These calculated values have been blurred a little, so none is exact.

For Mg on Si's site next to a vacancy of N in β-Si3N4 (P63/m), we find the approximate HSE06 (+/-) level relative to the valence band maximum to be about 1.42 eV.
Note on the c-BN(100)/hexagonal LaSeF(10-10) heterojunction: conduction band offset Ec(BN) − Ec(LaSeF) with approximate r²SCAN+rVV10 with HSE06 band edges is about 1.4 eV.
For a system consisting of O in place of As at the interface of Al0.25Ga0.75As on GaAs(001) (1.56×10¹⁴ per cm²), the approximate r²SCAN segregation energy E_seg from the GaAs interior is -0.55 eV.
If you need the valence band offset Ev(BiOBr) − Ev(Mo0.25W0.75Te2) for a bilayer with MoxW1−xTe2 (x = 0.25) on top of BiOBr (remark: unreliable, as it has next to no gap; this method failed a lab check: barrier for holes), approximate r²SCAN+rVV10 with HSE06 band edges gives about -3.08 eV.
The pairing energy (isolated defects minus complex) for neutral defects obtained with approximate HSE06 for an O-site vacancy adjacent to substitutional Li on the Zn site in InGaZnO4 (indium gallium zinc oxide) (P2/m, modeled as an ordered alloy) is about 2.16 eV.
The pairing energy (isolated defects minus complex) for p-type limit, EF = Ev for a zinc–sulfur divacancy in zinc-blende ZnS (F-43m) (remark: the host may rearrange around v_S–v_Zn(+2); the host may rearrange around v_Zn(+1)), according to approximate HSE06, is about 0.96 eV.
The approximate r²SCAN prediction for the vacancy formation energy E_f of vacancy-mediated Ga diffusion on the Ir sublattice in fcc Ir (Fm-3m) is 1.15 eV.
Approximate HSE06 puts the (-/2-) level's depth below the conduction band minimum for a Si-site vacancy adjacent to substitutional Ga on the Si site in 4H-SiC (remark: Ga_Si–v_Si(-1) can rearrange into a lower defect; Ga_Si–v_Si can rearrange into a lower defect) at about 1.2 eV.
